Estimates, from a fitted model

For each compound: ML-estimated elastic constant C44 [GPa]; ML-estimated formation enthalpy [eV/atom]
Re<sub>0.7</sub>Fe<sub>0.3</sub> = 160 0.00
NbNi<sub>8</sub> = 110 -0.16
LuN<sub>12</sub> = 8 0.31
Mg<sub>2</sub>O = 46 -1.95
Mg<sub>2</sub>ReB<sub>4</sub>H<sub>20</sub> = 12 -0.14
CeTiGe<sub>3</sub>Ru<sub>2</sub>C<sub>4</sub> = 66 -0.30
F2 = 1.7 -0.22
Nb0.71Mo0.29 = 38 -0.08
Au<sub>4</sub>C<sub>3</sub> = 15 0.63
ScBr3 = 6.5 -1.99
Be<sub>2</sub>SnO<sub>3.3</sub>S<sub>0.7</sub> = 71 -2.28
Cr<sub>0.2</sub>Ru<sub>0.8</sub> = 180 0.03
CaTi2BrCl9 = 7.0 -1.92
Co<sub>0.23</sub>Pd<sub>0.77</sub> = 90 -0.04
FePNi = 80 -0.51
Fe0.69Zn0.31 = 80 -0.02